ML-r2SCAN predicts that (SiO$_{2}$)$_{0.582}$(La$_{2}$O$_{3}$)$_{0.277}$(Al$_{2}$O$_{3}$)$_{0.142}$ glass (remark: a learned potential made the glass) has a static dielectric constant ε$_{0}$ of 12.5. ML-HSE06 gives Al on Si's site in SiC (space group P63mc) (remark: further charges may be stable) a (0/1-) charge transition level above the VBM of 0.28 eV. an ML model of the study of adsorption in HSE06 (starting from r²SCAN's structures) predicts that the (0001) surface of HgMgTeSe (space group R3m) has an adsorption energy E$_{ads}$ of H at the HSE06 level of 1.15 eV. ML-r²SCAN with hybrid band edges predicts that the a-Si$_{0.9}$Cd$_{0.1}$O$_{1.9}$/GaN insulator-semiconductor interface (remark: a learned potential made the glass; this method failed a lab check) has a conduction-band offset (Si$_{0.9}$Cd$_{0.1}$O$_{1.9}$ minus GaN) of 2.81 eV. ML-r2SCAN predicts that the (1 0 0) surface of Nb$_{2}$ZrO$_{7}$ (space group Pa$\bar{3}$) has an ionisation energy of 8.53 eV. ML-r2SCAN gives PdTiB (space group Cmcm) a free-carrier plasma frequency of 4.46 eV. ML-r²SCAN+rVV10 gives Cu(001) on Si-ended RuSi(111) (caesium chloride structure) (remark: this method failed a lab check) an interfacial work of separation of 3.01 J m⁻². ML-r²SCAN+rVV10 with HSE06 band edges gives CuS(0001) on AlGaN$_{2}$(100) [wurtzite (11-20)], fit 2 (remark: this method failed a lab check) an n-type SBH of 2.01 eV. ML-r²SCAN+rVV10 gives ScAl3(BO3)4 (space group R32) a predicted bandgap of 5.11 eV. ML-r2SCAN gives AgEr₄YS₄O₄ (space group Pbcn, orthorhombic) an average lattice thermal conductivity κ$_{L}$ at 300 K without isotope scattering (Boltzmann transport equation, r2SCAN) of 1.93 W/mK. ML-r2SCAN gives InY$_{2}$C$_{2}$ (space group I4/mmm) a bulk elastic modulus of 95 GPa. ML-r2SCAN gives GaBe$_{3}$ (space group Pm$\bar{3}$n) a modulus of rigidity of 64 GPa. ML-r2SCAN predicts that the (1 0 1) surface of Ba$_{4}$Sb$_{2}$S (space group I4mm) has a surface formation energy of 0.48 J m⁻². ML-r²SCAN+rVV10 with HSE06 band edges gives HfSe$_{3}$(101)/monoclinic Ga$_{2}$O$_{3}$(100) a valence-band offset (HfSe$_{3}$ minus Ga$_{2}$O$_{3}$) of 2.73 eV. ML-r2SCAN gives the (001) surface of NiZnSnO4 (space group P4122) an ionisation energy of 5.44 eV. ML-r²SCAN+rVV10 predicts that the (1 1 0) surface of GaZnInSe$_{3}$ (space group I$\bar{4}$2d) has an ionisation energy of 5.39 eV. ML-r2SCAN gives MnHf4B5 (space group Cmcm) a bulk elastic modulus of 196 GPa. ML-r2SCAN predicts that Mn3Ni4 (space group I4/mmm) has a formation enthalpy of -0.19 eV/atom. ML-HSE06 + spin-orbit coupling predicts that the junction between In$_{0.375}$Ga$_{0.625}$N and Al$_{0.25}$Ga$_{0.75}$N grown on AlN(10$\bar{1}$0) (remark: this method failed a lab check) has a conduction-band offset (Al$_{0.25}$Ga$_{0.75}$N minus In$_{0.375}$Ga$_{0.625}$N) of 1.22 eV. ML-r2SCAN gives the (1 1 1) surface of MoAcN$_{3}$ (space group P4mm) a surface formation energy of 1.21 J m⁻². ML-r2SCAN predicts that Ti3Ni3Pd (space group P63/m) has a modulus of rigidity of 48.4 GPa. ML-r2SCAN predicts that Ga$_{10}$Mg$_{2}$As$_{9}$N$_{3}$ (space group P2$_{1}$/m) has a bulk elastic modulus of 77 GPa. an ML model of a dielectric-dependent hybrid + spin-orbit coupling gives the junction between SrSnO$_{3}$ and PbTi$_{0.25}$Ge$_{0.75}$O$_{3}$ grown on KNbO$_{3}$(001) (remark: this method failed a lab check) a valence-band offset (SrSnO$_{3}$ minus PbTi$_{0.25}$Ge$_{0.75}$O$_{3}$) of -1.64 eV. an ML model of a dielectric-dependent hybrid + spin-orbit coupling predicts that the junction between β-Al$_{1.25}$In$_{0.25}$Ga$_{0.5}$O$_{3}$ and β-Al$_{0.5}$In$_{0.25}$Ga$_{1.25}$O$_{3}$ grown on β-Ga$_{2}$O$_{3}$(001) (remark: this method failed a lab check) has a valence-band offset (β-Al$_{1.25}$In$_{0.25}$Ga$_{0.5}$O$_{3}$ minus β-Al$_{0.5}$In$_{0.25}$Ga$_{1.25}$O$_{3}$) of -0.28 eV.